Estimates, from a fitted model

For each compound: ML-estimated average volume per atom [Å³]; ML-estimated formation enthalpy [eV/atom]; ML-estimated Vickers hardness [GPa]
CdVBaO4F, 15.0, -2.68, 3.58
H2Ba4CBr6O4, 24, -2.24, 1.15
LaSi2Ge2, 21, -0.44, 4.49
NaYb0.03In0.97Se2, 24, -0.98, 1.27
Sn0.03In0.97Rh, 16.3, -0.54, 3.35
Zn0.5Mg0.5AgSb, 22, -0.19, 2.20
Cd3C2, 16.2, 0.68, 3.61
Rb2Sb3As3O13, 17.0, -1.61, 2.94